Rough figures, taken from calculations and perturbed at random.

Note on the F-Ti pair (F(O)–Ti(Hf)) in polar orthorhombic hafnium(IV) oxide (Pca21): lowest energy found relative to the nearest pair (charge +1, 3.26 Å apart) with approximate DFT-r2SCAN is 0.38 eV.
The value we adopt for the approximate DFT-r2SCAN lowest energy found relative to the nearest pair (charge 0, 3.38 Å apart) of the Al-O pair (Al(Si)–O(N)) in beta-trisilicon tetranitride (P63/m) is about 0.75 eV.
For the Li-O pair (Li(Al)–O(N)) in wurtzite aluminium nitride, approximate DFT-r2SCAN gives the lowest energy found relative to the nearest pair (charge -1, 4.37 Å apart) as about 1.2 eV.
The approximate DFT-r2SCAN value of the lowest energy found relative to the nearest pair (charge 0, 4.4 Å apart) for the Cl-Mg pair (Cl(O)–Mg(Ga)) in monoclinic gallium sesquioxide is about 0.4 eV.
The predicted lowest energy found relative to the nearest pair (charge -3, 4.4 Å apart) for the Al-C pair (Al(Zr)–C(O)) in monoclinic zirconium(IV) oxide, using approximate DFT-r2SCAN, is about -0.25 eV.
